According to ML-r²SCAN, Co3Ti9La7Si9 [P4/nmm, No. 129] has a resistivity ρ at 300 K of 122 uOhm cm.
At the ML-r²SCAN level, a NbCd gate electrode on amorphous HfSiO4 (remark: a learned potential made the glass) shows an unrelaxed work of separation of 0.50 J m-2.
At the ML-r2SCAN+rVV10 level, Ti5Al2C3(0001) [R-3m]/SnSe2(0001) [P-3m1] (remark: this method failed a lab check) shows a work of separation per unit area of 3.84 J m-2.
At the ML-r²SCAN level, LiScPdSn [F-43m] shows a modulus of rigidity (G) of 53 GPa.
According to ML-r²SCAN, the (010) facet of Zn3Ta2Hf [Immm, No. 71] has a work function of 4.51 eV.
According to ML-r2SCAN+rVV10, C12H15N3S2 [Cc, No. 9] has a me* of 5.9 m0.
According to ML-r2SCAN with hybrid band edges, a 4H-SiC channel with an amorphous AlBO3 dielectric (remark: a learned potential made the glass; this method failed a lab check) has a conduction band discontinuity (AlBO3 relative to 4H-SiC) of 2.00 eV.
According to ML-r²SCAN, Ba3CaCCl4 [Pnma, No. 62] has a hole effective mass of 5.7 m0.
At the ML-r²SCAN level, LaCu2 deposited on AlP(001) shows an interface energy per unit area of -0.64 J m-2.
According to ML-r2SCAN with HSE06's shift, amorphous Si72Sr19Al9 oxide (remark: a learned potential made the glass; this method failed a lab check) has an estimated Tauc band gap of 6.61 eV.
At the ML-r2SCAN+rVV10 level, C2H14N2O6P2 [P21/c, No. 14] shows a me* of 0.83 m0.
At the ML-r2SCAN+rVV10 level, a-Ta0.62Hf0.34Si0.04O2.31 (remark: a learned potential made the glass) shows a tensile modulus of 104 GPa.